In place of calculations or measurements, all entries below give a machine-learned model's estimate of what the named method would yield. Some random noise has been added.

If you need the sequential binding energy (energy with which the preformed neutral cluster holds one further neutral interstitial) for Na at an interstitial site attached to a complex of one vacancy and two P on adjoining lattice sites in silicon, ML-HSE06 gives about 2.6 eV.
The ML-r2SCAN number for the segregation energy (final minus initial energy as the dopant leaves the semiconductor interior for the best interface site) of an extra Au atom between lattice sites at the interface that Ge(001) forms with amorphous AlLaO3 (remark: an idealized interface; a learned potential made the glass) is about -1.3 eV.
For the nearest-neighbour configuration of Co at an interstitial site and an interstitial Cr atom in SiGe, ordered as zinc blende (the real alloy is random), the ML-HSE06 pair binding strength (energy by which the neutral pair lies below its separate neutral constituents) is 1.3 eV.
The value we adopt for the ML-HSE06 interstitial trapping energy of Ge containing Ti at an interstitial site attached to a dopant-vacancy complex of composition S2V (remark: all defects neutral) is 2.5 eV.
If ML-r2SCAN+rVV10 is used for an overlayer of Cu(111) on B-ended NbB2(0001) (aluminium diboride structure) with 5.3 atoms/nm² of S at the buried interface (remark: this method has passed no lab check, and failed one on pairs that react), the resulting relaxed adhesion energy (work per area to split the interface, minimized over which surface keeps the impurity) is 0.8 J/m2.
For the relaxed work of adhesion of an interface holding 1.5 F atoms per square nanometre between Al(001) and aluminium diboride-type MgB2(10-11) (remark: not checked against measurements), ML-r2SCAN yields about 2.0 J/m².
Estimated pairing energy (isolated neutral defects minus neutral pair, positive if bound) for substitutional C on the B site in the first coordination shell of substitutional Cl on the N site in cubic BN (ML-HSE06): 2.06 eV.
If ML-r2SCAN is used for the amorphous La0.8Si0.2O1.6/Si(001) heterointerface hosting the Ti interstitial (remark: an idealized interface; a learned potential made the glass), the resulting minimum segregation energy (interface minus semiconductor interior, at the most favourable site) is 0.2 eV.
The table lists the ML-HSE06 trapping energy (energy released when the neutral cluster binds one more neutral interstitial) for the Ta interstitial bound to the vacancy-dopant cluster Se2V in Ge (Fd-3m) as about 2.7 eV.
If you need the interfacial work of separation for Cu(111) on Si-ended W5Si3-type W5Si3(110) with S at 3/4 monolayer coverage trapped beneath the film (remark: this method has passed no lab check, and failed one on pairs that react), ML-r2SCAN+rVV10 gives 1.8 J/m2.
Checked the ML-HSE06 binding energy (drop in energy from two distant neutral defects to one neutral pair) for one Te atom in place of a host F atom as a nearest neighbour of the Se_F substitutional defect in CaF2 and got about 2.23 eV.
In the case of the NiAl(110)/N-ended TaN(11-21) (ε-TaN structure) junction incorporating 7.1 atoms of Zr per square nanometre (remark: this method has passed no lab check, and failed one on pairs that react), the relaxed interfacial work of separation from ML-r2SCAN+rVV10 is 2.6 J/m2.
For a system consisting of the Se_Si substitutional defect at the plane of contact between IrGe and SiGe(110) (remark: an idealized interface), the ML-r2SCAN solute segregation energy (energy with the dopant at its preferred interface site less that with it in the semiconductor) is -2.4 eV.
The ML-HSE06 value of the binding energy (separated minus paired, all defects neutral) for the 1NN complex of As substituting for O with a single vanadium interstitial in HfSiO4 is 5.19 eV.
Density functional theory with ML-HSE06 puts the pair binding energy for the Ge-on-Al substitution and Zn at a site normally held by La in adjacent positions in the rhombohedral LaAlO3 lattice (remark: all defects neutral) at 3.6 eV.
For one Ti atom in an interstitial position at the interface between NiGe (MnP type) and Si(001) (remark: an idealized interface), the interface segregation energy (referenced to the dopant inside the semiconductor, negative if the best interface site attracts it) at the ML-r2SCAN level of theory is -2.07 eV.
For the segregation energy (best interface site versus semiconductor bulk, negative values favour pile-up) of the Mo interstitial at the YPb2 (relaxed from COD 1523371)/Si(001) interface (remark: an idealized interface), ML-r2SCAN yields about -2.4 eV.
